Q: What does ML-HSE06 give for a (100)-oriented BaMg₁₅Ag₃S₁₈ surface (Pnma, No. 62) (from the bulk band edges)?
A: The ionization potential is 5.45 eV.

Q: What does ML-r2SCAN give for AgGa(SO₄)₂ (C2/m, No. 12)?
A: The electron effective mass is 0.53 m_e.

Task: estimate the ML-HSE06 + spin-orbit coupling result for the interface of InAs₁₋ₓPₓ (x = 0.4375) with In₀.₁₂₅Al₀.₆₈₇₅Ga₀.₁₈₇₅As grown on GaAs(110) (remark: this method failed a lab check).
Answer: electron barrier from the first layer into the second 0.62 eV

Q: What does ML-r²SCAN with HSE06 band edges give for Al on Zn's site in MgZn3S4 (P-43m) (in the growth that favours it most) (remark: further charges may be stable)?
A: The formation energy with Fermi level in mid gap is -0.47 eV.

Task: estimate the ML-r²SCAN+rVV10 result for Tl2TiS3 (C2/c).
Answer: formation energy -0.99 eV/atom

Q: What does ML-evGW0 give for BaNiH6 (R-3m)?
A: The predicted band gap is 4.26 eV.

Q: What does ML-HSE06 + spin-orbit coupling give for the interface of GaAs₁₋ₓSbₓ (x = 0.9375) with Zn₀.₅Mg₀.₅Se₀.₅Te₀.₅ grown on In₀.₈₅Ga₀.₁₅As(110) (remark: this method failed a lab check)?
A: The hole barrier from the first layer into the second is 1.57 eV.

Q: What does ML-r²SCAN+rVV10 give for the Al(001)/SnO₂(110) (rutile structure) interface (remark: this method failed a lab check)?
A: The work of separation is 1.99 J/m².

Task: estimate the ML-r2SCAN result for amorphous O62H27Fe11 at 2.814 g/cm³ (remark: a learned potential made the glass).
Answer: static dielectric constant 11.2

Q: What does ML-r²SCAN+rVV10 with HSE06 band edges give for Fm-3m VH2(110) on Fd-3m MgAl2O4(100) (remark: this method failed a lab check)?
A: The electron barrier is 2.98 eV.

Task: estimate the ML-r2SCAN result for MnInPd15Pb4Au (P-1).
Answer: shear modulus 37.2 GPa

Q: What does ML-r²SCAN+rVV10 give for Amm2 BaTiO3(010) on I-4 BAsO4(100) (remark: this method failed a lab check)?
A: The work of separation is 1.42 J/m².

Task: estimate the ML-r2SCAN result for Ta₅₈P₂₂Ti₂₀ metallic glass (remark: a learned potential made the glass; the modulus is about 15% above a fully relaxed glass's).
Answer: Young's modulus 175 GPa

Q: What does ML-r2SCAN give for Sc3Pt2Zn (Pnma)?
A: The bulk modulus is 109 GPa.

Q: What does ML-r²SCAN+rVV10 with HSE06 band edges give for a TiPtGe(110)/SiO₂(101) (I-42d) junction?
A: The valence offset (film less substrate) is 4.23 eV.

Q: What does ML-r²SCAN+rVV10 with HSE06 band edges give for the AgMg(110)/LiCl(001) (rock salt structure) interface?
A: The electron barrier is 3.43 eV.